At the ML-DFT-r2SCAN level, HfTi13Ir9Pd3 (R-3m) shows a states at Fermi level of 0.79 per eV per atom.